Crystal & Symmetry & Theory & Remark & Maximum zone-center phonon frequency (no LO-TO splitting) [1/cm] \\
\hline
CuFeICl$_3$ & P1 & ML-r²SCAN+U+rVV10 & without LO-TO splitting & 335 \\